Estimates, from a fitted model

entry: Cu0.9Li0.1CSNI0.04 | ML-estimated band gap | 3.5 electron volts
Ba₃Sn₀.₄₃Bi₂.₅₇Se₈ has an ML-estimated band gap of approximately 0.69 eV.